Q: What does ML-DFT-r2SCAN give for Sr2Al2Se5 (Pbca, No. 61)?
A: The effective mass (holes) is 2.34 m₀.

Task: estimate the ML-HSE06 with spin-orbit coupling where it matters, averaged at 300 K, over all directions result for AlInICl3 (Pmm2, No. 25).
Answer: ⟨m_h*⟩ (HSE06) 1.12 m₀

Task: estimate the ML-DFT-r2SCAN result for NdBi2O4I (C2).
Answer: effective mass (holes) 1.02 m₀

Q: What does ML-r²SCAN+rVV10 give for Na12Ta2SbAsS16 (P6422)?
A: The effective mass (holes) is 6.3 m₀.